# Predictions of a model fitted to DFT for possibly hypothetical materials (not calculations)

[ML-r²SCAN] LaCo2Au3 [I-4]: v_F,rms = 2.70 ×10⁵ m/s